Predictions of a model fitted to DFT for materials that may not exist (not first-principles results).

LiBaYS3 in Cmcm
functional: ML-r2SCANh
predicted band gap: 2.88 eV

amorphous Al18.4Sn12In7.1O62.4
functional: ML-r2SCAN+rVV10
remark: a learned potential made the glass
Young's modulus: 139 GPa

AgSc on amorphous ZrO2
functional: ML-DFT-r2SCAN
remark: a learned potential made the glass; this method failed a lab check
effective work function: 3.59 eV

Al2ZnSrS5 in I4/mcm, tetragonal, (001) face
functional: ML-DFT-r2SCAN
surface energy: 0.56 J/m²

Ca4As2Se in I-42d, tetragonal
functional: ML-DFT-r2SCAN
bulk modulus: 46.5 GPa

Ir3Ni gate electrode on a-HfO2
functional: ML-DFT-r2SCAN
remark: a learned potential made the glass
unrelaxed work of separation: 1.93 J/m²

AgY4Li3O2S6 in C2/m, monoclinic
functional: ML-DFT-r2SCAN
formation energy: -2.27 eV per atom

Ta4SeP2 in R-3m, rhombohedral
functional: ML-r2SCAN+D4
shear modulus: 86 GPa

amorphous germanium-antimony-sulfur (40 at.% Ge, 26 at.% Sb and 34 at.% S)
functional: ML-DFT-r2SCAN
remark: a learned potential made the glass
static dielectric constant: 24.4

amorphous indium-arsenic-tellurium-selenium (10 at.% In, 20 at.% As, 11 at.% Te and 59 at.% Se)
functional: ML-r2SCAN+rVV10
remark: a learned potential made the glass
formation energy: -0.13 eV/atom

In2HgCu2S5 in Cm, monoclinic, Li substitutional on Hg
functional: ML-r2SCAN with HSE06 band edges
remark: further charges may be stable
transition level above valence band (0/-1): 0.06 eV

Cr4CaC4 in I4/m, tetragonal, neutral C vacancy defect, C-rich
functional: ML-DFT-r2SCAN
formation energy: 1.55 eV